Estimated by a model fitted to DFT

{"compound": "cubic Sc2O3", "system": "first-neighbour pair formed by the B-on-Sc substitution and the V_Sc defect", "method": "ML-predicted HSE06", "remark": "shallow levels aren't counted", "thermodynamic charge transition level (+1/0) from the valence band [eV]": 1.08}
{"compound": "HfSiO4", "system": "interstitial Mn atoms [+4], zircon-type", "method": "ML-HSE06", "hopping barrier for long-range diffusion [eV]": 1.1}
{"compound": "beta-Ga2O3", "system": "Zr at a site normally held by Ga immediately neighbouring a single W atom replacing Ga", "method": "ML-predicted HSE06", "pair binding energy (W_Ga(+2) + Zr_Ga(+1) → W_Ga–Zr_Ga(+3)) [eV]": -0.65}
{"compound": "CuAu-type InGaAs2", "system": "Be substituting for In next to interstitial Li, an ordered alloy", "method": "ML-HSE06", "binding energy for Be_In(-1) + Li_i(+1) → Be_In–Li_i(0) [eV]": 0.3}